Wherever a method is named below, the value is a machine-learned estimate of what it would give, not a calculation or measurement. Some random noise has been added.

Applied to an interface between Pt and Si(110) containing a substitutional aluminum atom (remark: an idealized interface), ML-estimated r2SCAN meta-GGA gives the minimum segregation energy (interface minus semiconductor interior, at the most favourable site) as -1.8 eV.
For a defect pair of interstitial Nb and interstitial vanadium in GaSb, the ML-estimated HSE06 hybrid DFT complex binding energy for neutral defects (positive means attraction) is 1.2 eV.
Result for Na(110) deposited over 8.7 atoms of oxygen per square nanometre on rock salt-type TaN(001) (remark: not checked against measurements), ML-estimated r2SCAN meta-GGA level, relaxed work of adhesion: 2.7 J/m2.
Going by ML-estimated HSE06 hybrid DFT, the pairing energy (energy released on pairing) for neutral defects for a complex of an antimony dopant on a silicon site and a gold dopant on a germanium site (Sb(Si)–Au(Ge)) in zinc blende SiGe (F-43m, ordered alloy phase) should be 1.1 eV.
The predicted binding energy (positive if they attract) (between neutral defects) for the Si_B–Ti_B complex in zinc-blende boron arsenide, using ML-estimated HSE06 hybrid DFT, is 0.4 eV.
Property: segregation energy (minimum dopant energy over interface sites minus its energy within the semiconductor); system: interstitial nickel at the plane of contact between CrGe and Si(111) (remark: an idealized interface); ML-estimated r2SCAN meta-GGA value: about -1.4 eV.
The short answer is that the ML-estimated HSE06 hybrid DFT binding energy (positive if they attract) (between neutral defects) for the zirconium–boron complex (Zr<sub>C</sub>–B<sub>C</sub>) in diamond (C) is about 1.94 eV.
Based on ML-estimated HSE06 hybrid DFT, the binding energy (neutral pair from neutral constituents, positive if bound) for Re on Zn's site next to interstitial Zr in ZnTe (F-43m) is estimated at 1.7 eV.
Applied to the Zn(0001)/SrMoO4(001) interface with 1.1e15 atoms/cm² of carbon (remark: not checked against measurements), ML-estimated r2SCAN meta-GGA gives the work of adhesion (energy per area to part the interface into relaxed surfaces, leaving the impurity where the energy is lower) as 0.1 J/m2.
